Calculated results with some random noise added

1. cubic calcium difluoride, calcium divacancy: approximate hybrid DFT (HSE06) (remark: the host may rearrange around v_Ca–v_Ca(0); the host may rearrange around v_Ca(+1); a lower state of v_Ca(+1) may be missing) binding energy (positive if they attract) (Fermi level at the host's own trapped hole's level) -0.23 eV
2. zircon-type hafnium orthosilicate, F on the O site adjacent to La on the Hf site: approximate hybrid DFT (HSE06) binding energy (positive if they attract) (F_O(+1) + La_Hf(0) → F_O–La_Hf(+1)) 0.37 eV
3. wurtzite ZnO in P63mc, Ag on Zn's site next to Li on Zn's site: approximate hybrid DFT (HSE06) (remark: a level of Li_Zn(0) may be missing; Li_Zn probably holds its hole too weakly here) binding energy (positive if they attract) (between neutral defects) 1.02 eV
4. monoclinic hafnium dioxide in P2_1/c, Ca on the Hf site adjacent to N on the O site: approximate hybrid DFT (HSE06) (remark: the host may rearrange around Ca_Hf–N_O(+4); Ca_Hf–N_O(+4) may not be converged; the host may rearrange around Ca_Hf(0)) binding energy (positive if they attract) (Ca_Hf(0) + N_O(+4) → Ca_Hf–N_O(+4)) 1.93 eV
5. c-elemental silicon, substitutional Au impurity adjacent to a substitutional Se impurity: approximate hybrid DFT (HSE06) binding energy (positive if they attract) (Fermi level at the conduction band's bottom) 1.79 eV
6. HfZrO4 in Pc, La on Hf's site next to Si on Hf's site, an ordered alloy: approximate hybrid DFT (HSE06) (remark: the host may rearrange around La_Hf–Si_Hf(+2); the host may rearrange around La_Hf(+1)) binding energy (positive if they attract) (La_Hf(+1) + Si_Hf(+1) → La_Hf–Si_Hf(+2)) 0.52 eV
7. wurtzite AlN in P63mc, Ga on Al's site next to a vacancy of Al: approximate hybrid DFT (HSE06) (remark: Ga_Al–v_Al can rearrange into a lower defect; v_Al can rearrange into a lower defect) binding energy (positive if they attract) (Ga_Al(0) + v_Al(-1) → Ga_Al–v_Al(-1)) -0.38 eV
8. zinc-blende gallium(III) arsenide in F-43m, C on the As site adjacent to a Ga vacancy: approximate hybrid DFT (HSE06) (remark: C_As–v_Ga can rearrange into a lower defect; v_Ga can rearrange into a lower defect) binding energy (positive if they attract) (C_As(-1) + v_Ga(-2) → C_As–v_Ga(-3)) -0.59 eV
9. wurtzite gallium(III) nitride, C on the Ga site adjacent to the N self-interstitial: approximate hybrid DFT (HSE06) binding energy (positive if they attract) (Fermi level at mid-gap) 1.85 eV
10. alpha-aluminium oxide, C on the Al site adjacent to Ti on the Al site: approximate hybrid DFT (HSE06) (remark: C_Al–Ti_Al(-3) has rearranged away from the named sites; the host may rearrange around C_Al(-3)) binding energy (positive if they attract) (C_Al(-3) + Ti_Al(0) → C_Al–Ti_Al(-3)) 1.22 eV
11. rhombohedral lanthanum aluminum oxide, O vacancy adjacent to a H interstitial defect: approximate hybrid DFT (HSE06) (remark: the atom fills the vacancy) binding energy (positive if they attract) (between neutral defects) 3.54 eV
12. zinc-blende InP in F-43m, S on P's site next to Sn on In's site: approximate hybrid DFT (HSE06) binding energy (positive if they attract) (between neutral defects) 0.08 eV
13. c-indium sesquioxide, Si on the In site adjacent to an O vacancy: approximate hybrid DFT (HSE06) binding energy (positive if they attract) (between neutral defects) 0.59 eV
14. monoclinic zirconium oxide, Si on the Zr site adjacent to a F interstitial defect: approximate hybrid DFT (HSE06) (remark: the host may rearrange around Si_Zr–F_i(0); Si_Zr–F_i can rearrange into a lower defect; the host may rearrange around F_i(0); F_i can rearrange into a lower defect) binding energy (positive if they attract) (between neutral defects) 0.67 eV
15. β-gallia in C2/m, C on the O site adjacent to N on the O site: approximate hybrid DFT (HSE06) binding energy (positive if they attract) (between neutral defects) 1.89 eV
16. cubic diamond (carbon), substitutional As impurity adjacent to a substitutional O impurity: approximate hybrid DFT (HSE06) (remark: As_C–O_C(0) has rearranged away from the named sites) binding energy (positive if they attract) (As_C(+1) + O_C(-1) → As_C–O_C(0)) 4.19 eV
17. α-quartz SiO2 in P3221, C on O's site next to interstitial Cu: approximate hybrid DFT (HSE06) binding energy (positive if they attract) (C_O(+1) + Cu_i(+1) → C_O–Cu_i(+2)) 0.5 eV
18. 3C-carborundum in F-43m, O on the C site adjacent to a Si vacancy: approximate hybrid DFT (HSE06) (remark: v_Si can rearrange into a lower defect) binding energy (positive if they attract) (Fermi level at the conduction band's bottom) 4.46 eV
19. zinc-blende ZnSe in F-43m, H interstitial defect adjacent to a H interstitial defect: approximate hybrid DFT (HSE06) binding energy (positive if they attract) (between neutral defects) 3.86 eV
20. 2H-tungsten(IV) selenide in P6_3/mmc, Ta on the W site adjacent to a H interstitial defect: approximate hybrid DFT (HSE06) binding energy (positive if they attract) (Fermi level at the valence band's top) 0.67 eV
21. rutile titania in P4_2/mnm, O vacancy adjacent to a H interstitial defect: approximate hybrid DFT (HSE06) (remark: sensitive to the host's soft mode; v_O–H_i(+3) may not be converged) binding energy (positive if they attract) (Fermi level at mid-gap) 0.06 eV
22. zinc-blende cadmium(II) telluride, Ag on the Cd site adjacent to P on the Te site: approximate hybrid DFT (HSE06) (remark: the host may rearrange around P_Te(+1)) binding energy (positive if they attract) (Fermi level at the valence band's top) 0.83 eV
23. CuAu-I ordered GaInAs2, Si on the Ga site adjacent to Si on the In site, an ordered alloy: approximate hybrid DFT (HSE06) (remark: Si_Ga–Si_In(+2) can rearrange into a lower defect) binding energy (positive if they attract) (between neutral defects) -0.54 eV
24. zinc-blende SiGe in F-43m, vacancy of Ge next to a vacancy of Si, an ordered alloy: approximate hybrid DFT (HSE06) (remark: v_Ge–v_Si can rearrange into a lower defect; v_Ge(0) can rearrange into a lower defect) binding energy (positive if they attract) (v_Ge(0) + v_Si(-1) → v_Ge–v_Si(-1)) 1.42 eV
25. cubic yttrium(III) oxide in Ia-3, Al on the Y site adjacent to an O vacancy: approximate hybrid DFT (HSE06) binding energy (positive if they attract) (Al_Y(0) + v_O(0) → Al_Y–v_O(0)) 0.44 eV
26. diamond-cubic germanium, substitutional Ga impurity adjacent to a substitutional N impurity: approximate hybrid DFT (HSE06) binding energy (positive if they attract) (Fermi level at mid-gap) 0.63 eV
27. indium gallium zinc oxide (InGaZnO4) in P2/m, Hf on the In site adjacent to Sn on the Ga site, an ordered alloy: approximate hybrid DFT (HSE06) (remark: Hf_In–Sn_Ga(+2) can rearrange into a lower defect) binding energy (positive if they attract) (between neutral defects) -0.33 eV
28. hexagonal lanthanum(III) oxide in P-3m1, Si on the La site adjacent to Si on the La site: approximate hybrid DFT (HSE06) binding energy (positive if they attract) (between neutral defects) 0.44 eV
29. rock-salt magnesia, Mg vacancy adjacent to a H interstitial defect: approximate hybrid DFT (HSE06) binding energy (positive if they attract) (v_Mg(0) + H_i(+1) → v_Mg–H_i(+1)) 2.06 eV